Output of a DFT surrogate for possibly hypothetical materials (not calculations):

BaSO3 (P21/m), (20-1) surface, from the bulk band edges by ML-DFT-r2SCAN → ionization energy 5.86 eV
In36Te30Se34 glass by ML-r2SCAN with HSE06's shift (remark: a learned potential made the glass; this method failed a lab check) → estimated band gap energy by the Tauc method 1.02 eV